# Output of a DFT surrogate for real and hypothetical materials (not simulated directly)

| Compound | Space group | Case | Functional | Remark | Result |
|---|---|---|---|---|---|
| Sc6CuAs2 | P-62m | - | ML-r²SCAN | - | shear modulus 50 GPa |
| BaLaNiSn3 | Cm | - | ML-r²SCAN | - | estimated band gap 0.00 eV |
| (001) Ga3PTe3 surface | Cc | - | ML-r²SCAN | - | surface energy 0.42 J/m² |
| Zr2MnNiPt2Ca3 | Imm2 | - | ML-r²SCAN | - | shear modulus 32.7 GPa |
| Co3Ni12Mg | P4/mmm | - | ML-HSE | - | estimated band gap 0.00 eV |
| (021) HoIrGe2 surface | Cmcm | - | ML-r²SCAN | - | work function 3.66 eV |
| (100) Sc3Se surface | I4/mmm | - | ML-r²SCAN | - | surface energy 1.00 J/m² |
| LuTi gate electrode on HfO2, interfacial oxygen 4.5 nm⁻² | - | - | ML-r²SCAN | a learned potential made the glass; this method failed a lab check | effective work function 3.35 eV |
| CsBi2 | C2/m | - | ML-r2SCAN+rVV10 | - | shear modulus 6.9 GPa |
| Mn2NiGe | Pnma | (101) surface | an ML model of the study of adsorption in HSE06+D4 (starting from r2SCAN+rVV10's structures) | - | adsorption energy of CO by HSE06+D4 -1.88 eV |
| Zn8In4Cu3SiPt2 | Amm2 | - | ML-r²SCAN | - | plasma frequency 5.32 eV |
| Sr2ZnGe2O7 | P-42_1m | - | ML-r²SCAN | - | electronic permittivity 3.05 |
| GaTiAsO6 | Pnc2 | C on Ti's site | ML-r2SCAN with HSE06 band edges | further charges may be stable | transition level above valence band (0/-1) 3.61 eV |
| Al(001) in contact with anti-CdI2-structured Ta2C(01−12) | - | - | ML-r2SCAN+rVV10 | this method failed a lab check | work of separation 3.42 J/m² |
| In(101) on Li2SiO3(100) (lithium metasilicate structure) | - | - | ML-r2SCAN+rVV10 with HSE06 band edges | - | electron barrier 3.10 eV |
| largely disordered Hf3Cr gate electrode on SiO2 | - | - | ML-r²SCAN | a learned potential made the glass; this method failed a lab check | effective work function 3.58 eV |